These calculated values have been blurred a little, so none is exact

[approximate HSE06] cubic Sc2O3 (space group Ia-3), F-on-O substitution with the F_O substitutional defect as its nearest neighbour: energy of the 0/-1 transition above the valence band top = 5.5 eV
[approximate HSE06] bulk 2H-WSe2, Mo_W-V_Se pair: transition level below conduction band (0/-1) = 0.31 eV
[approximate r2SCAN] Ge (space group Fd-3m), Ti migration by the interstitial mechanism, diamond-cubic, charge +2, unpaired electrons: 2: kinetic barrier to long-range diffusion (in all three dimensions) = 1.56 eV
[approximate HSE06] zinc-blende InP (space group F-43m), phosphorus in place of one indium atom beside a phosphorus atom occupying an indium site: fixed-charge binding energy for P_In(+1) + P_In(+1) → P_In–P_In(+2) = 1.42 eV
[approximate HSE06] 4H-SiC, F at a site normally held by C as a nearest neighbour of Ti substituting for Si: transition level for +3/+1 relative to the VBM = 1.22 eV
[approximate HSE06] monoclinic HfO2, 1NN complex of Ta on the Hf sublattice with S at a site normally held by O (remark: the host may rearrange around S_O–Ta_Hf(+7); S_O–Ta_Hf(+7) may not be converged; the host may rearrange around S_O(+6); S_O(+6) may not be converged; a level of S_O–Ta_Hf may be missing): energy gain upon S_O(+6) + Ta_Hf(+1) → S_O–Ta_Hf(+7) = -1.57 eV
[approximate HSE06] InGaZnO4 (space group P2/m), complex of substitutional Si on the Ga sublattice and interstitial O, an ordered alloy: charge-conserving binding energy for Si_Ga(+1) + O_i(-2) → Si_Ga–O_i(-1) = 1.43 eV
[approximate HSE06] fluorite CaF2, He(i)^0: migration barrier (in all three dimensions) = 1.26 eV